Output of a DFT surrogate for known or invented materials (not calculations):

With ML-r2SCAN+rVV10, we obtain for ZrS2 monolayer contacted by 1T-TaS2 a unrelaxed work of separation of 0.25 J/m². Calculations on MoSe2 monolayer contacted by Mg (0001) with ML-r2SCAN+rVV10 yield a unrelaxed work of separation of 0.50 J/m². With ML-r2SCAN+rVV10, we obtain for PbI2 monolayer contacted by TaC (100) a unrelaxed work of separation of 0.36 J/m². With ML-r2SCAN+rVV10, we obtain for ZrS3 monolayer contacted by Nb2CS2 a unrelaxed work of separation of 0.29 J/m².